These calculated values have been blurred a little, so none is exact.

Note on the YGe/diamond (110) interface (remark: this method failed its lab check): hole barrier with approximate r2SCAN with HSE06 band edges is about 0.72 eV.
Approximate DFT-r2SCAN metastable transition level above valence band (0/-1) for a nearest-neighbor N_O–Y_Ti pair in anatase TiO2: 1.52 eV.
Approximate DFT-r2SCAN migration barrier (in all three dimensions) for diffusion of niobium-site germanium via niobium vacancies in cubic Nb (Im-3m, cubic, bcc): about 0.4 eV.
In approximate r2SCAN with HSE06 band edges, the electron barrier associated with the ZrCr2/SiGe (110) interface (remark: this method failed its lab check) is about 0.46 eV.
